{"compound": "Y-Pd-Au compound YPd2Au", "space_group": "R3m, #160", "method": "ML-r2SCAN", "reflectance at the dip [%]": 44.5}
{"compound": "Ir-Co-Al compound Ir3Co4Al", "space_group": "I4/mmm, #139", "method": "ML-r2SCAN", "reflectance at the dip [%]": 59.0}
{"compound": "Ca3Al2Au3", "space_group": "Cmcm", "method": "ML-r2SCAN", "reflectance at the dip [%]": 54.1}
{"compound": "Co-Ni compound Co5Ni3", "space_group": "Pn-3m, #224", "method": "ML-r2SCAN", "reflectance at the dip [%]": 59.0}
{"compound": "Nb-Sn-In compound NbSn6In5", "space_group": "Cmmm, #65", "method": "ML-r2SCAN", "reflectance at the dip [%]": 71.0}
{"compound": "ThFe2B2C", "space_group": "I4/mmm, #139", "method": "ML-r2SCAN", "reflectance at the dip [%]": 50.5}
{"compound": "strontium platinum cobalt telluride Sr8PtCo3Te4", "space_group": "R-3m, #166", "method": "ML-r²SCAN+rVV10", "reflectance at the dip [%]": 27.8}
{"compound": "Y-Sc-Ag-Zn compound YScAgZn", "space_group": "F-43m, #216", "method": "ML-r2SCAN", "reflectance at the dip [%]": 34.1}
{"compound": "Ni-Au-Al compound Ni5AuAl4", "space_group": "P4/mmm, #123", "method": "ML-r2SCAN", "reflectance at the dip [%]": 37.2}
{"compound": "NiTeS4", "space_group": "Cmmm", "method": "ML-r²SCAN+rVV10", "reflectance at the dip [%]": 38.1}
{"compound": "BaZn2ScCo", "space_group": "I4mm", "method": "ML-r2SCAN", "reflectance at the dip [%]": 48.8}
{"compound": "Ca3Ta2N5F2", "space_group": "P-6m2, #187", "method": "ML-r2SCAN", "reflectance at the dip [%]": 14.3}
{"compound": "Ti2InN", "space_group": "P63/mmc", "method": "ML-r2SCAN", "reflectance at the dip [%]": 49.8}
{"compound": "Ag-Pd-Cu compound AgPdCu4", "space_group": "F-43m, #216", "method": "ML-r2SCAN", "reflectance at the dip [%]": 55.4}
{"compound": "Fe5AlLa4", "space_group": "P4/mmm", "method": "ML-r2SCAN", "reflectance at the dip [%]": 50.8}
{"compound": "Mg3NiCu2", "space_group": "Cmmm", "method": "ML-r2SCAN", "reflectance at the dip [%]": 65.3}
{"compound": "Sc6CuS5", "space_group": "C2/m", "method": "ML-r2SCAN", "reflectance at the dip [%]": 26.3}
{"compound": "Mg3IrAu2", "space_group": "Cmmm", "method": "ML-r2SCAN", "reflectance at the dip [%]": 64.0}
{"compound": "Ba-Tb-Pt compound BaTb2Pt2", "space_group": "I4/mmm, #139", "method": "ML-r2SCAN", "reflectance at the dip [%]": 27.3}
{"compound": "magnesium gallium arsenide Mg2GaAs3", "space_group": "Imm2, #44", "method": "ML-r2SCAN", "reflectance at the dip [%]": 28.3}
{"compound": "La-Mn-In compound La2MnIn3", "space_group": "P6_3/mmc, #194", "method": "ML-r2SCAN", "reflectance at the dip [%]": 54.2}
{"compound": "Sr4Bi3Br", "space_group": "Pm-3m", "method": "ML-r²SCAN+rVV10", "reflectance at the dip [%]": 13.4}
{"compound": "MgTaCu2", "space_group": "P3m1", "method": "ML-r2SCAN", "reflectance at the dip [%]": 48.6}
{"compound": "Co-Ag-Bi-Ir compound CoAg4Bi2Ir4", "space_group": "I4/mcm, #140", "method": "ML-r2SCAN", "reflectance at the dip [%]": 55.3}